Estimated by a model fitted to DFT

SrO (100) [Fm-3m]/AlNbO4 (20-1) [C2/m] interface by ML-estimated r²SCAN+rVV10 => work of separation 1.24 J/m2
Cr (100) [Im-3m]/Pt2Ge (10-11) [P-62m] interface by ML-estimated r²SCAN+rVV10 => work of separation 4.01 J/m2
P63/mmc ScTe(10-10) on P63mc CdBr2(0001) [4H polytype] by ML-estimated r²SCAN+rVV10 (remark: this method failed a lab check: work of separation) => work of separation 0.15 J/m2
ScPt (110) [Pm-3m]/Mg2Sn (111) [Fm-3m] interface by ML-estimated r²SCAN+rVV10 (remark: this method failed a lab check: work of separation) => work of separation 1.38 J/m2
Nb (110) [Im-3m]/MoSe2 (0001) [P63/mmc] interface by ML-estimated r²SCAN+rVV10 (remark: this method failed a lab check: work of separation) => work of separation 1.55 J/m2
Nb3Sn (100) [Pm-3n]/ScB12 (100) [Fm-3m] interface by ML-estimated r²SCAN+rVV10 => work of separation 4.97 J/m2
PtTe2 (0001) [P-3m1]/PtSi (100) [Pnma] interface by ML-estimated r²SCAN+rVV10 => work of separation 0.99 J/m2
P63/mmc Ti2InN(0001) on Fd-3m YRh2(100) by ML-estimated r²SCAN+rVV10 => work of separation 4.2 J/m2
SrAg5 (11-21) [P6/mmm]/Cs2PtC2 (11-20) [P-3m1] interface by ML-estimated r²SCAN+rVV10 (remark: this method failed a lab check: work of separation) => work of separation 0.84 J/m2
BaAg5 (10-10) [P6/mmm]/Mo2B (101) [I4/mcm] interface by ML-estimated r²SCAN+rVV10 => work of separation 2.57 J/m2
MoP (10-11) [P-6m2]/HfO2 (110) [Fm-3m] interface by ML-estimated r²SCAN+rVV10 (remark: this method failed a lab check: work of separation) => work of separation 1.74 J/m2
NbRu (110) [P4/mmm]/Au (100) [Fm-3m] interface by ML-estimated r²SCAN+rVV10 => work of separation 3.63 J/m2
Sc (0001)/HfO2 (−111) (baddeleyite type) interface by ML-estimated r²SCAN+rVV10 (remark: this method failed a lab check: a work of adhesion's change between two substrates) => work of separation 2.24 J/m2
Sr2B2O5 (001) [P21/c]/PbTe (110) [Fm-3m] interface by ML-estimated r²SCAN+rVV10 => work of separation 0.45 J/m2
Pt (100) [Fm-3m]/PtSe2 (0001) [P-3m1] interface by ML-estimated r²SCAN+rVV10 => work of separation 1.82 J/m2
NiGe (001) [Pnma]/KBr (100) [Fm-3m] interface by ML-estimated r²SCAN+rVV10 (remark: this method failed a lab check: work of separation) => work of separation 0.33 J/m2
P213 PtAl(110) on C2/m Pt3Si(10-1) by ML-estimated r²SCAN+rVV10 => work of separation 3.46 J/m2
WB (001) [I41/amd]/BiFeO3 (11-20) [R3c] interface by ML-estimated r²SCAN+rVV10 (remark: this method failed a lab check: work of separation) => work of separation 1.95 J/m2
ZrAl3 (001) [I4/mmm]/V3B2 (110) [P4/mbm] interface by ML-estimated r²SCAN+rVV10 => work of separation 4.1 J/m2
Au (110) [Fm-3m]/NdGa2 (10-12) [P6/mmm] interface by ML-estimated r²SCAN+rVV10 => work of separation 2.87 J/m2
Fm-3m Ca(100) on Fd-3m Ge(100) by ML-estimated r²SCAN+rVV10 (remark: this method failed a lab check: work of separation) => work of separation 3.22 J/m2
Be (0001)/Y-terminated aluminium diboride-structured YB2 (0001) interface by ML-estimated r²SCAN+rVV10 (remark: this method has passed no lab check, and failed one on pairs that react) => work of separation 2.78 J/m2
Pnma NdRhO3(001) on Pnma LaRhO3(001) by ML-estimated r²SCAN+rVV10 => work of separation 3.3 J/m2
Pnma IrSi(011) on P42/mnm RuO2(101) by ML-estimated r²SCAN+rVV10 => work of separation 2.19 J/m2
ZnPdF6 (01-12) [R-3]/LiO (11-20) [P63/mmc] interface by ML-estimated r²SCAN+rVV10 => work of separation 1.83 J/m2
InGaP2 (112) [P-4m2] [zincblende (110)]/BP (110) [F-43m] interface by ML-estimated r²SCAN+rVV10 => work of separation 1.71 J/m2
Ni (111) [Fm-3m]/SnO2 (110) [P42/mnm] interface by ML-estimated r²SCAN+rVV10 (remark: this method failed a lab check: work of separation) => work of separation 1.72 J/m2
Ru (10-10) [P63/mmc]/Pt2Si (101) [I4/mmm] interface by ML-estimated r²SCAN+rVV10 => work of separation 3.68 J/m2
ErMg (100) [Pm-3m]/MoS2 (0001) [P63/mmc] interface by ML-estimated r²SCAN+rVV10 (remark: this method failed a lab check: work of separation) => work of separation 1.99 J/m2
Nb2C (100) [Pnma]/Ag (110) [Fm-3m] interface by ML-estimated r²SCAN+rVV10 => work of separation 2.69 J/m2
Zr5Te4 (110) [I4/m]/Si3Ge (110) [P-4m2] [diamond structure (100)] interface by ML-estimated r²SCAN+rVV10 (remark: this method failed a lab check: work of separation) => work of separation 1.29 J/m2
Pt6Si5 (001) [P21/m]/Ir (100) [Fm-3m] interface by ML-estimated r²SCAN+rVV10 => work of separation 5.05 J/m2